Rough figures, taken from calculations and perturbed at random.

The approximate HSE06 hybrid DFT impurity energy at the interface relative to the Ge interior for substitutional Sb on Ge or Si sites at the Ge/Si$_{0.25}$Ge$_{0.75}$(001) interface (1.59·10¹⁴ at./cm²) (remark: the alloy is an ordered stand-in) is about -0.06 eV.
Property: valence band step from phosphorene to GeI$_{2}$; system: phosphorene on GeI2 (remark: this method failed a lab check: barrier for holes); approximate r2SCAN+rVV10 with HSE06 band edges value: -0.5 eV.
What does approximate r2SCAN with HSE06 band edges give for the hole injection barrier of PtGe2 on GaN(000-1) (remark: this method failed its lab check)? 1.76 eV.
The approximate HSE06 hybrid DFT (3+/+) defect level above the top of the valence band for Be on Ga's site next to S on O's site in beta-Ga2O3 (C2/m) is 1.3 eV.
For an I4$_{1}$/amd Sn(100)/Fm$\bar{3}$m CaF$_{2}$(111) stack (remark: this method failed a lab check: a barrier's change between two metals on one substrate), we find the approximate r2SCAN+rVV10 with HSE06 band edges hole injection barrier to be 5.75 eV.
The approximate HSE06 hybrid DFT result for the (0/−) defect level below the bottom of the conduction band of the In-B pair (InSi–BSi) in Si is 0.7 eV.
For a system consisting of La on Zr's site next to P on Si's site in ZrSiO4 (I41/amd), the approximate PBE0 (+/0) defect level above the top of the valence band is about 0.49 eV.
The table lists the approximate r2SCAN+rVV10 with HSE06 band edges conduction band step from GdTaO$_{4}$ to Si$_{3}$Ge for P$\bar{4}$m2 Si$_{3}$Ge(112) [diamond structure (110)] on top of P2/c GdTaO$_{4}$(001) (remark: 4f levels left out) as -0.5 eV.
For the Si-on-Si$_{0.75}$Ge$_{0.25}$(001) heterojunction with Sb incorporated on an interfacial Ge or Si lattice site (0.83·10¹⁴ at./cm²) (remark: the alloy is an ordered stand-in), the segregation energy from bulk Si$_{0.75}$Ge$_{0.25}$ at the approximate r2SCAN meta-GGA level of theory is -0.04 eV.
Applied to I4/mmm Ba4Sb2O(001) on F-43m GaSb(100), approximate r2SCAN+rVV10 gives the work of interfacial separation as 1.08 J m-2.
Property: conduction band step from InAs$_{0.9375}$Sb$_{0.0625}$ to In$_{0.75}$Al$_{0.25}$As$_{0.875}$Sb$_{0.125}$; system: the junction between InAs$_{0.9375}$Sb$_{0.0625}$ and In$_{0.75}$Al$_{0.25}$As$_{0.875}$Sb$_{0.125}$, strained to InAs$_{0.9375}$Sb$_{0.0625}$ (110); approximate HSE06 with spin–orbit coupling value: about 0.26 eV.
In this work, the (7+/5+) defect level above the top of the valence band for the Ti-N pair (TiZr–NO) in m-ZrO$_{2}$ (remark: N_O–Ti_Zr(+7) may not be converged; N_O–Ti_Zr(+5) may not be converged) at the approximate PBE0 level is 1.11 eV.
Approximate HSE06 hybrid DFT puts the (+/0) defect level below the bottom of the conduction band for Al on C's site next to Ge on C's site in C (Fd-3m) at about 2.58 eV.
Going by approximate r2SCAN+rVV10 with HSE06 band edges, the conduction band step from NaYS$_{2}$ to MoTe$_{2}$ for P63/mmc MoTe2(0001) on R-3m NaYS2(0001) should be -2.4 eV.
System: the junction between Cd$_{0.75}$Mg$_{0.25}$S$_{0.25}$Se$_{0.75}$ and Hg$_{0.125}$Zn$_{0.875}$Te, strained to CdS$_{0.125}$Se$_{0.875}$ (001); functional: approximate HSE06 with spin–orbit coupling; conduction band step from Cd$_{0.75}$Mg$_{0.25}$S$_{0.25}$Se$_{0.75}$ to Hg$_{0.125}$Zn$_{0.875}$Te: 0.72 eV.
